formula & symmetry & system & functional & remark & result \\
\hline
Pd3Au & Pm-3m & (111) surface & ML-DFT-LDA & - & WF 5.56 eV \\
amorphous SiO$_{2}$-Al$_{2}$O$_{3}$-B$_{2}$O$_{3}$ (23.1 mol% Al$_{2}$O$_{3}$ and 5.1 mol% B$_{2}$O$_{3}$, balance SiO$_{2}$) & - & - & ML-r2SCAN+rVV10 & a learned potential made the glass & mass density ρ$_{m}$ 2.39 g/cc \\
interface between largely disordered Tl$_{3}$Zr and a-Al$_{2}$O$_{3}$ & - & - & ML-DFT (r2SCAN) & a learned potential made the glass; this method failed a lab check & effective work function 3.72 eV \\
triclinic HfZrO$_{4}$(101) [baddeleyite (-101)] with a cubic TiC(100) overlayer & - & - & ML-r2SCAN+rVV10 with HSE06 band edges & this method failed a lab check & n-type Schottky barrier height 2.24 eV \\
NiSc$_{4}$O$_{8}$ & Cmmm & (2 0 1) face, from the bulk band edges & ML-r2SCAN+U & - & VBM depth below vacuum 6.56 eV \\
Ir6ZnBi4Co & P4mm & (110) surface & ML-DFT (r2SCAN) & - & WF 4.29 eV \\
amorphous Hf78In22 oxide & - & - & ML-r2SCAN+rVV10 & a learned potential made the glass & Young's modulus E 140 GPa \\
Ba$_{3}$O$_{2}$ & P-3m1 & - & ML-DFT (r2SCAN) & - & predicted VBM–CBM gap 0.00 eV \\
amorphous Ti20Sb13Se67 & - & - & ML-r2SCAN+rVV10 & a learned potential made the glass & mass density ρ$_{m}$ 4.67 g/cc \\
interface of La$_{x}$Bi$_{1-x}$InO$_{3}$ (x = 0.5) with KNbO$_{3}$ on Ba$_{0.5}$Sr$_{0.5}$HfO$_{3}$(001) & - & - & an ML model of a dielectric-dependent hybrid + SOC & this method failed a lab check & valence band discontinuity ΔE$_{v}$ (positive if higher in La$_{0.5}$Bi$_{0.5}$InO$_{3}$) 0.29 eV \\
ZnGaON & Pca2$_{1}$ & Si incorporated on the N sublattice & ML-r2SCAN with HSE06 band edges & further charges may be stable & (-1/0) level relative to the valence band maximum 2.07 eV \\
HfPt3O8 & P-1 & - & ML-DFT (r2SCAN) & - & electronic part of the relative permittivity at the r²SCAN level 7.68 \\